GaNaP2S6 (Fdd2, no. 43) by ML-DFT-r2SCAN → maximum longitudinal piezoelectric voltage coefficient g33* 67 mV m/N
Ca7Mo8NiO32 (P1, no. 1) by ML-DFT-r2SCAN → maximum longitudinal piezoelectric voltage coefficient g33* 20 mV m/N
BaGe3O9Sn (P-6c2, no. 188) by ML-DFT-r2SCAN → maximum longitudinal piezoelectric voltage coefficient g33* 9 mV m/N
InO4Te (C2, no. 5) by ML-DFT-r2SCAN → maximum longitudinal piezoelectric voltage coefficient g33* 72 mV m/N
Ac2BSbO6 (Pna21) by ML-DFT-r2SCAN → maximum longitudinal piezoelectric voltage coefficient g33* 34 mV m/N
GePdS (Pca21, no. 29) by ML-DFT-r2SCAN → maximum longitudinal piezoelectric voltage coefficient g33* 11 mV m/N
CdSiAsSb (Cc) by ML-DFT-r2SCAN → maximum longitudinal piezoelectric voltage coefficient g33* 10 mV m/N
As8In9RbTe2 (P-4m2, no. 115) by ML-r2SCAN+rVV10 and r2SCAN → maximum longitudinal piezoelectric voltage coefficient g33* 14 mV m/N
hafnium germanate (P1, no. 1) by ML-DFT-r2SCAN → maximum longitudinal piezoelectric voltage coefficient g33* 22 mV m/N
Ba2BiGa3O8 (R3m) by ML-DFT-r2SCAN → maximum longitudinal piezoelectric voltage coefficient g33* 103 mV m/N
BaGd2O6Zr (R3, no. 146) by ML-DFT-r2SCAN → maximum longitudinal piezoelectric voltage coefficient g33* 45 mV m/N
Sr2BiInTe5 (Cmc21) by ML-r2SCAN+rVV10 and r2SCAN → maximum longitudinal piezoelectric voltage coefficient g33* 45 mV m/N
AlGeHSr (P3m1, no. 156) by ML-DFT-r2SCAN → maximum longitudinal piezoelectric voltage coefficient g33* 49 mV m/N
LaTbS2Cl2 (P4mm) by ML-DFT-r2SCAN → maximum longitudinal piezoelectric voltage coefficient g33* 13 mV m/N
MoO12Sr2WZr2 (P312, no. 149) by ML-DFT-r2SCAN → maximum longitudinal piezoelectric voltage coefficient g33* 18 mV m/N
CeNdTeSeS (C2) by ML-r2SCAN+rVV10 and r2SCAN → maximum longitudinal piezoelectric voltage coefficient g33* 46 mV m/N
LaO4SrY (I4mm, no. 107) by ML-r2SCAN+U and HSE06 → maximum longitudinal piezoelectric voltage coefficient g33* 51 mV m/N
AsCdPSn (Cc, no. 9) by ML-DFT-r2SCAN → maximum longitudinal piezoelectric voltage coefficient g33* 8 mV m/N
Ba3Cr2HfO9 (C2, no. 5) by ML-r2SCAN+U and HSE06 → maximum longitudinal piezoelectric voltage coefficient g33* 15 mV m/N
Zn3FeS4 (P3m1) by ML-r2SCAN and HSE06 → maximum longitudinal piezoelectric voltage coefficient g33* 24 mV m/N
LiS2TlZn (I-4m2, no. 119) by ML-r2SCAN+rVV10 and r2SCAN → maximum longitudinal piezoelectric voltage coefficient g33* 53 mV m/N
ZnCaMnAlO5 (C2) by ML-r2SCAN+U and HSE06 → maximum longitudinal piezoelectric voltage coefficient g33* 44 mV m/N
lithium orthoniobate (Pmn21, no. 31) by ML-DFT-r2SCAN → maximum longitudinal piezoelectric voltage coefficient g33* 328 mV m/N